ML-DFT (r2SCAN) gives Cr2KO8Y (space group P-3) an effective mass of electrons of 2.67 m_e.

ML-r²SCAN+U+rVV10 predicts that Br6CaMnTl2 (space group R-3) has an effective mass of electrons of 0.89 m_e.

ML-r²SCAN+rVV10 gives C10H9FO (space group P2_1) an effective mass of electrons of 5.5 m_e.

ML-DFT (r2SCAN) predicts that Ba2O6SbTb (space group Fm-3m) has an effective mass of electrons of 0.40 m_e.

ML-r²SCAN+rVV10 predicts that Cl6CsLi2Sc (space group R-3) has an effective mass of electrons of 10.1 m_e.

ML-r²SCAN+rVV10 predicts that C13H18BrNO2 (space group P-1) has an effective mass of electrons of 7.3 m_e.

ML-r²SCAN+rVV10 gives Br5ClCs2Re (space group I4mm) an effective mass of electrons of 3.0 m_e.

ML-r²SCAN+U predicts that O12Sb4Ti3 (space group Pmma) has an effective mass of electrons of 2.16 m_e.

ML-HSE06 with spin-orbit coupling where it matters, over all directions gives O4TlVZn (space group P2_12_12_1) an effective mass of electrons of 3.8 m_e.

ML-r²SCAN+rVV10 gives AlRb3Sb2 (space group Ibam) an effective mass of electrons of 0.221 m_e.

ML-DFT (r2SCAN) gives F5ORu2 (space group P-1) an effective mass of electrons of 5.4 m_e.

ML-DFT (r2SCAN) predicts that O6Pb2SbTm (space group C2/c) has an effective mass of electrons of 0.44 m_e.

ML-DFT (r2SCAN) gives FO2Ta (space group P-1) an effective mass of electrons of 0.79 m_e.

ML-r²SCAN+rVV10 gives CeHf2N4 (space group Pnma) an effective mass of electrons of 1.35 m_e.

ML-r²SCAN+U predicts that Ni2In2O5 (space group C2/c) has an effective mass of electrons of 0.272 m_e.

ML-r²SCAN+rVV10 gives C3HfO12Ti2 (space group Imma) an effective mass of electrons of 4.3 m_e.

ML-r²SCAN+U predicts that Cr2Cs6O7 (space group P2_1/c) has an effective mass of electrons of 11.4 m_e.

ML-r²SCAN+rVV10 predicts that C17H15F3Sn2 (space group P-1) has an effective mass of electrons of 3.9 m_e.

ML-r²SCAN+rVV10 predicts that Br3F3La2 (space group P-6) has an effective mass of electrons of 13.5 m_e.

ML-DFT (r2SCAN) predicts that BaCu2Ge3O9·H2O (space group Cmcm) has an effective mass of electrons of 5.6 m_e.

ML-r²SCAN+U predicts that Ni5O7 (space group Cm) has an effective mass of electrons of 1.93 m_e.

ML-DFT (r2SCAN) predicts that Ca4LaBiTe4 (space group I4/m) has an effective mass of electrons of 0.39 m_e.

ML-r²SCAN+rVV10 predicts that Tl2SrBr4 (space group Pbam) has an effective mass of electrons of 0.59 m_e.

ML-DFT (r2SCAN) gives B2MgO6Sr2 (space group C2/m) an effective mass of electrons of 0.62 m_e.